# Neural-network predictions for materials that may not exist

crystal & symmetry & system & functional & remark & result \\
\hline
AcO$_6$PoY & P$\bar{3}$1c, no. 163 & - & ML-r2SCAN shifted to the HSE06 gap & - & predicted onset above band gap 0.360 eV \\
a-ScH (atomic ratio Sc:H = 54:46, ρ = 2.240 g/cm³) & - & - & ML-r2SCAN+rVV10 & a learned potential made the glass & mean bond length 2.415 Å \\
AsCoNi$_5$ & P4/mmm, no. 123 & - & ML-r2SCAN meta-GGA & - & interband ε2 (1.25 eV) 49.4 \\
Er$_7$Rh$_2$Te$_2$ & Imm2, no. 44 & - & ML-r2SCAN meta-GGA & - & states at the Fermi level 0.608 per eV per atom \\
Ca$_3$Mg$_2$Mo & P4/mmm, no. 123 & - & ML-r2SCAN meta-GGA & - & states at Fermi level 0.71 per eV per atom \\
InNbPd$_2$ & P4/mmm, no. 123 & - & ML-r2SCAN meta-GGA & - & interband ε2 (1 eV) 29.4 \\
GaMnRa$_2$S$_5$ & P1, no. 1 & - & ML-r2SCAN meta-GGA & - & elastic constant (C12) 27 GPa \\
FeNiO$_6$S$_2$ & C2, no. 5 & 300 K & ML-r2SCAN+U & - & lattice thermal conductivity in 100 nm grains 2.04 W/(m K) \\